Every entry in this file is a machine-learned estimate of what the listed functional would return, not a calculated or measured result. Some random noise has been added.

At the ML-estimated HSE06 level, the association energy (positive means attraction) for neutral pair from neutral constituents for the phosphorus-sulfur pair (P<sub>Si</sub>–S<sub>N</sub>) in β-silicon nitride (#176) is 1.7 eV.
In the case of the complex formed by As substituting for O and Cd substituting for Si in quartz (silicon(IV) oxide) (P3<sub>2</sub>21, #154), the binding energy (positive if they attract) (between neutral defects) from ML-estimated HSE06 is 5.4 eV.
Density functional theory with ML-estimated HSE06 puts the neutral-state binding energy for the Ta_W substitutional defect in the first coordination shell of a single titanium atom replacing W in 1L-WSe2 at 0.7 eV.
Based on ML-estimated HSE06, the defect-pair binding energy for the sodium adatom next to an extra molybdenum atom on the monolayer in 1L-MoS2 (remark: all defects neutral) is estimated at 1.87 eV.
ML-estimated HSE06 | the nearest-neighbour configuration of the Hf_Te substitutional defect and an extra hydrogen atom on the monolayer in 1L-MoTe2 | defect binding energy (pair and separate parts all uncharged, positive means bound) | 1.8 eV
As for the Coᵢ-Br_N associate in h-BN (P6₃/mmc, hexagonal), the binding energy of the complex (neutral defects, energy cost of separating the pair) with ML-estimated HSE06 comes out at 3.3 eV.
Method: ML-estimated HSE06; property: binding energy (positive means attraction) for neutral pair from neutral constituents; structure: a zirconium vacancy defect paired with calcium replacing zirconium (Vac_Zr–Ca_Zr) in HfZrO4 (Pc, monoclinic, ordered alloy phase); value: 0.2 eV.
The ML-estimated HSE06 prediction for the association energy (neutral pair from neutral constituents, positive = bound) of a nearest-neighbor Hf_i–F_O pair in α-stannous oxide (No. 129) is about 0.3 eV.
The ML-estimated HSE06 number for the association energy (neutral pair from neutral constituents, energy released on pairing) of Te-site Cl complexed with a vanadium interstitial in zincblende zinc telluride is 0.6 eV.
Next is a vacancy of C next to Ag on Si's site in 4H-SiC (P63mc), where ML-estimated HSE06 puts the binding energy (positive if they attract) (between neutral defects) at 5.41 eV.
In this work, the complex binding energy (positive means attraction) for neutral pair from neutral constituents for Fe on Si's site next to Se on O's site in α-quartz SiO2 (P3221) at the ML-estimated HSE06 level is about 1.94 eV.
The ML-estimated HSE06 number for the complex binding energy (energy released on pairing) for neutral pair from neutral constituents of a complex of a vacant fluorine site and strontium substituting for calcium in cubic CaF2 is 0.2 eV.
ML-estimated HSE06 predicts the association energy (> 0 is attractive) for neutral pair from neutral constituents for a complex of a vacant F site and a Cd-for-Ca substitution in cubic CaF₂ to be 0.4 eV.
Question: For a titanium monovacancy adjacent to titanium-site zirconium in anatase (TiO2), what is the E_bind (neutral defects, positive = bound) in ML-estimated HSE06? Answer: 0.02 eV.
System: Sc_i–Ca_W in 2H-tungsten(IV) sulfide; functional: ML-estimated HSE06; binding energy E_b for neutral pair from neutral constituents (isolated defects minus complex): about 1.7 eV.
The table lists the ML-estimated HSE06 binding energy (energy released when two neutral defects form a neutral pair) for a single ruthenium adatom and the fluorine-on-Se substitution on neighbouring sites in 1L-MoSe2 as 1.6 eV.
Based on ML-estimated HSE06, the binding energy (neutral defects, positive = bound) for an interstitial titanium atom complexed with an interstitial vanadium atom in C-type Y₂O₃ is estimated at 0.5 eV.
The ML-estimated HSE06 number for the pairing energy (isolated defects minus complex) for neutral pair from neutral constituents of Zn on C's site next to interstitial W in C (Fd-3m) is 5.86 eV.
